# Surrogate-model predictions for known or invented materials

With ML-r2SCAN, we obtain for amorphous Y55Sc37Ta8 oxide (remark: a learned potential made the glass) an estimated energy gap including band tails of 4.0 eV.

With ML-r2SCAN, we obtain for amorphous Si15.8Sr15.4Ti7.3O61.5 (remark: a learned potential made the glass) an estimated energy gap including band tails of 3.5 eV.

With ML-r2SCAN, we obtain for glassy Si0.68Y0.2Al0.12O1.271N0.38 (remark: a learned potential made the glass) an estimated energy gap including band tails of 3.8 eV.

Calculations on amorphous Sb87Sc13 oxynitride with 22% N with ML-HSE06 (remark: a learned potential made the glass) yield an estimated energy gap including band tails of 2.8 eV.

Calculations on amorphous Ta81Sb19 oxide with ML-r2SCAN (remark: a learned potential made the glass) yield an estimated energy gap including band tails of 3.5 eV.

Calculations on amorphous As39La34Sc27 oxide with ML-r2SCAN (remark: a learned potential made the glass) yield an estimated energy gap including band tails of 3.9 eV.

With ML-HSE06, we obtain for amorphous Si94Y6 oxynitride with 6% N (remark: a learned potential made the glass) an estimated energy gap including band tails of 5.3 eV.

With ML-r2SCAN+D3, we obtain for glassy Ga17Si8As9Se66 (at.%) (remark: a learned potential made the glass) an estimated band gap E_g excluding band-tail states of 1.7 eV.

Calculations on glassy (TeO2)0.63(Ta2O5)0.199(Sc2O3)0.171 with ML-r2SCAN (remark: a learned potential made the glass) yield an estimated energy gap including band tails of 2.9 eV.

Calculations on glassy (TiO2)0.698(SiO2)0.243(Ta2O5)0.058 with ML-HSE06 (remark: a learned potential made the glass) yield an estimated energy gap including band tails of 4.1 eV.

Calculations on glassy Si0.97Sc0.03O1.84N0.097 with ML-HSE06 (remark: a learned potential made the glass) yield an estimated energy gap including band tails of 5.5 eV.

With ML-HSE06, we obtain for amorphous As6Ge10Si9Se75 (remark: a learned potential made the glass) an estimated band gap E_g excluding band-tail states of 2.4 eV.

With ML-r2SCAN, we obtain for amorphous Ge50Al33Y17 oxynitride with 24% N (remark: a learned potential made the glass) an estimated energy gap including band tails of 3.1 eV.

Calculations on amorphous Sb14Si7Se79 with ML-HSE06 (remark: a learned potential made the glass) yield an estimated band gap E_g excluding band-tail states of 1.8 eV.

Calculations on glassy Ge15As11Te38Se36 (at.%) with ML-HSE06 (remark: a learned potential made the glass) yield an estimated band gap E_g excluding band-tail states of 1.7 eV.

With ML-r2SCAN+D3, we obtain for amorphous S27Te73 (remark: a learned potential made the glass) an estimated band gap E_g excluding band-tail states of 0.9 eV.

With ML-r2SCAN, we obtain for glassy (SiO2)0.824(Y2O3)0.176 (remark: a learned potential made the glass) an estimated energy gap including band tails of 4.7 eV.

Calculations on glassy Si0.61Al0.23Y0.16O1.225N0.387 with ML-r2SCAN (remark: a learned potential made the glass) yield an estimated energy gap including band tails of 3.7 eV.

With ML-r2SCAN+D3, we obtain for amorphous Te22Ge9Sb10As59 (remark: a learned potential made the glass) an estimated band gap E_g excluding band-tail states of 1.1 eV.

With ML-HSE06, we obtain for glassy (Al2O3)0.86(Y2O3)0.14 (remark: a learned potential made the glass) an estimated energy gap including band tails of 5.2 eV.

With ML-r2SCAN, we obtain for glassy Si0.51Sr0.37Ti0.12O1.185N0.296 (remark: a learned potential made the glass) an estimated energy gap including band tails of 2.6 eV.

With ML-HSE06, we obtain for glassy Ga15Ge3Si5Te32Se45 (at.%) (remark: a learned potential made the glass) an estimated band gap E_g excluding band-tail states of 1.6 eV.

With ML-HSE06, we obtain for amorphous As20Sb24Ge13S43 (remark: a learned potential made the glass) an estimated band gap E_g excluding band-tail states of 1.9 eV.

Calculations on amorphous Ga18Si3S79 with ML-r2SCAN+D3 (remark: a learned potential made the glass) yield an estimated band gap E_g excluding band-tail states of 1.7 eV.